Estimates for ideal, clean interfaces

Compound; Method; Remark; Work of separation [J/m²]
hexagonal Nb₅N₆(10-10)/tetragonal TmOI(001) stack; ML-r²SCAN+rVV10; this method failed a lab check: work of separation; 0.91
tetragonal V₃B₂(110)/rhombohedral Ba₃Nb₂O₈(01-12) stack; ML-r²SCAN+rVV10; this method failed a lab check: work of separation; 1.99
P6/mmm ThNi2(10-10) on C2/c ZrMo2O8(001); ML-r²SCAN+rVV10; this method failed a lab check: work of separation; 2.81
tetragonal In(110)/cubic TbZn(110) stack; ML-r²SCAN+rVV10; -; 1.8